Estimates from a network trained on simulations:

Crystal	Space group	Functional	Bulk modulus B0 [GPa]
W2NiIr	P4/mmm, No. 123	ML-DFT-r2SCAN	322